Machine-learning estimates, not calculations

| compound | symmetry | system | functional | remark | result |
|---|---|---|---|---|---|
| monoclinic ZrO2 | - | Fe_Zr substitutional defect in the first coordination shell of one Nb atom in place of a host Zr atom | ML-estimated HSE06 | shallow levels aren't counted | thermodynamic -1/-2 level above the valence band 4.24 eV |
| AlN | P63mc | C on interstitial sites in charge state 0, wurtzite | ML-estimated r2SCAN | - | migration energy 1.72 eV |
| diamond cubic Si | Fd-3m | Si vacancy paired with interstitial Na | ML-predicted HSE06 | - | binding energy (attraction positive) for v_Si(-1) + Na_i(+1) → v_Si–Na_i(0) 1.02 eV |
| In2O3 | - | N on the O site paired with a O vacancy, q = -1, bixbyite | ML-predicted r2SCAN | - | kinetic barrier to long-range diffusion 2.31 eV |
| monoclinic HfO2 | P21/c | Cu atom at an interstitial site next to a Hf_i interstitial | ML-HSE06 | - | energy gain upon Cu_i(+1) + Hf_i(+3) → Cu_i–Hf_i(+4) -0.2 eV |
| hafnon, HfSiO4 | - | Nb on Si's site next to a vacancy of O | ML-HSE06 | shallow levels aren't counted | ε(-1/-2) − E_V 6.12 eV |
| Hf0.5Zr0.5O2 in hafnia's polar orthorhombic form, with Hf and Zr in alternate (001) planes | - | single As atom replacing O paired with the K-on-Hf substitution at nearest-neighbour distance | ML-estimated HSE06 | shallow levels aren't counted | +2/0 level relative to the VBM 2.35 eV |
| rutile GeO2 | P42/mnm | Ag on Ge's site next to La on Ge's site | ML-HSE06 | - | binding energy (positive if they attract) (Ag_Ge(0) + La_Ge(-1) → Ag_Ge–La_Ge(-1)) 0.95 eV |
| diamond-cubic germanium | - | defect pair of a vanadium substitutional and Cl in an interstitial position | surrogate HSE06 | - | complex binding energy for vanadium_Ge^{-1} + Cl_i^{+1} ⇌ (vanadium_Ge-Cl_i)^{0} (positive if bound) 1.29 eV |
| diamond | - | Al on C's site next to interstitial O | ML-estimated HSE06 | - | fixed-charge binding energy for Al_C(-1) + O_i(0) → Al_C–O_i(-1) 0.91 eV |
| zinc-blende GaAs | - | Cu-on-Ga substitution and P substituting for As on neighbouring sites | ML-estimated HSE06 | shallow levels aren't counted | ε(0/-1) referenced to the valence band edge 0.22 eV |
| α-Al2O3 | R-3c | Be_Al-Li_i pair | surrogate HSE06 | shallow levels aren't counted | +2/+1 level relative to the VBM 0.45 eV |
| rock-salt MgO | - | Fe on Mg's site next to interstitial H | ML-predicted HSE06 | shallow levels aren't counted | +2/+1 level relative to the VBM 2.29 eV |
| beta-Si3N4 | - | Cd_Si-Sn_Si pair | ML-estimated HSE06 | shallow levels aren't counted | thermodynamic 0/-1 level above the valence band 0.89 eV |
| zinc-blende GaP | F-43m | Cl on P's site next to Se on P's site | estimated HSE06 | - | binding energy (positive if they attract) (Cl_P(+1) + Se_P(+1) → Cl_P–Se_P(+2)) -0.23 eV |
| Y3Al5O12 | Ia-3d | Mo migration by the interstitial mechanism, garnet, charge +6 | surrogate r2SCAN | - | rate-limiting migration barrier 1.88 eV |